amorphous Hf72Al11La9Ba8 oxide by ML-r2SCAN+rVV10 (remark: a learned potential made the glass) -> Young's modulus 123 GPa
Cs₂InAsTe (space group Pmna, orthorhombic), Te vacancy by ML-r2SCAN with HSE06 band edges (remark: further charges may be stable) -> transition level above valence band (0/-1) 1.76 eV
c-BN (001) covered by TiPt₈ by ML-r2SCAN -> interface energy 3.74 J/m²
K₃LiPa₄Ag₄Se₉O₃ (space group Cmcm, orthorhombic) by ML-r2SCAN (remark: without LO-TO splitting) -> highest zone-center phonon frequency 523 cm⁻¹
Li₄Si₃TeS₇ (space group P2₁/c, monoclinic), Si vacancy by ML-r2SCAN with HSE06 band edges (remark: further charges may be stable) -> transition level above valence band (0/-1) 2.04 eV
stack with a mixed oxide of lanthanum (75%) and tungsten (25%) between amorphous SiO₂ and amorphous HfO₂ by ML-r2SCAN (remark: a learned potential made the glass; this method failed a lab check; the HfO2 is largely crystalline) -> threshold shift -0.503 V
GeSi₂Se₆ (space group C2/c, monoclinic) by ML-r2SCANh (remark: without LO-TO splitting) -> highest zone-center phonon frequency 471 cm⁻¹
P63/mmc SrCuAs(0001) on I-42d CuInSe2(110) by ML-r2SCAN+rVV10 (remark: this method failed a lab check) -> work of separation 1.13 J/m²
ScMgIrPt (space group F4̄3m, cubic) by ML-r2SCAN -> estimated band gap 0.00 eV
SrHf₀.₇₅Zr₀.₂₅O₃/CaTiO₃ heterojunction, strained to Ba₀.₅Pb₀.₅Sn₀.₅Ti₀.₅O₃ (001) by an ML model of a dielectric-dependent hybrid + spin-orbit coupling (remark: this method failed a lab check) -> hole barrier from the first layer into the second -0.65 eV
Ta₄CN₃ (space group Fmm2, orthorhombic), (113) surface by ML-RPBE -> adsorption energy of H by RPBE -0.91 eV
amorphous Si79P15Ba6 oxide by ML-r2SCAN+rVV10 (remark: a learned potential made the glass) -> density 2.48 g/cm³
Ac3SbO7 (space group Cmcm), neutral Ac vacancy, Ac-rich by ML-r2SCAN -> formation energy 12.56 eV
NaPSe2 (space group Pc) by ML-r2SCAN -> electronic permittivity by r2SCAN 5.40
GdCoIn₅ (space group P4/mmm, tetragonal) by ML-r2SCAN -> estimated band gap 0.00 eV
RaAl(BO3)F2 (space group P-62c) by ML-HSE06 -> estimated band gap 8.03 eV